1. InGaP (In fraction 0.0625)–MgSSe (Se fraction 0.1875) heterointerface on Al0.75Ga0.25P(001): ML-HSE06+SOC (remark: this method failed a lab check) electron barrier from the first layer into the second 0.04 eV
2. In0.0625Al0.1875Ga0.75As/Cd0.25Mg0.75S0.6875Se0.3125 on GaAs(110): ML-HSE06+SOC (remark: this method failed a lab check) electron barrier from the first layer into the second -0.02 eV
3. In0.6875Al0.3125As0.5P0.5/MgS0.5Se0.5 on Al0.4375Ga0.5625P(001): ML-HSE06+SOC (remark: this method failed a lab check) electron barrier from the first layer into the second 0.27 eV
4. ZnCdSe (Zn fraction 0.5625)–HgMgS (Hg fraction 0.25) heterointerface on In0.5Al0.5P(001): ML-HSE06+SOC (remark: this method failed a lab check) electron barrier from the first layer into the second 0.11 eV